Surrogate-model predictions

Crystal; Symmetry; System; Theory; Result
wurtzite GaN; -; C interstitial next to an interstitial Ga atom; estimated HSE06; binding energy (positive if they attract) (C_i(-1) + Ga_i(+1) + e⁻ → C_i–Ga_i(-1)) 2.55 eV
beta-Ga2O3; -; missing O atom beside a Ca atom occupying a Ga site; estimated HSE06; pair binding energy for a Fermi level at the conduction band's bottom 0.31 eV
HfZrO4; Pc; Ca on Zr's site next to a vacancy of Hf, an ordered alloy; ML-predicted HSE06; binding energy (positive if they attract) (Ca_Zr(-2) + v_Hf(-2) → Ca_Zr–v_Hf(-4)) 0.12 eV
hexagonal La2O3; P-3m1; Y at a site normally held by La and a single Be atom replacing La side by side; ML-predicted HSE06; energy gain upon Be_La(-1) + Y_La(0) → Be_La–Y_La(-1) 0.16 eV
m-HfO2; -; nearest-neighbour configuration of Al at a site normally held by Hf and the Ni_i defect; ML-estimated HSE06; association energy for Al_Hf(-1) + Ni_i(0) → Al_Hf–Ni_i(-1) 0.86 eV
diamond cubic Si; Fd-3m; P replacing a Si atom paired with a Cu interstitial; ML-estimated HSE06; binding energy in the neutral charge state 0.45 eV
wurtzite ZnO; -; Cl on O's site next to Hf on Zn's site; estimated HSE06; binding energy for all-neutral constituents -1.31 eV
diamond (C); -; Bi_C-Sn_C complex; estimated HSE06; binding energy of the neutral pair -1.32 eV
alpha-Al2O3; -; complex of the Sr-on-Al substitution and the As_O substitutional defect at nearest-neighbour separation; ML-HSE06; binding energy (positive if they attract) (As_O(0) + Sr_Al(-1) → As_O–Sr_Al(-1)) 0.44 eV
bixbyite Sc2O3; -; first-neighbour pair formed by an interstitial Cl atom and the V_O defect; estimated HSE06; binding energy (positive if they attract) (Fermi level at the conduction band's bottom) 0.69 eV
2H-MoS2; P63/mmc; B substituting for Mo beside B on the Mo site; ML-predicted HSE06; binding energy (positive if they attract) (B_Mo(-2) + B_Mo(-1) → B_Mo–B_Mo(-3)) -0.05 eV
w-AlN; -; Mn substituting for Al beside B in place of one Al atom; ML-HSE06; binding energy of the neutral pair 0.26 eV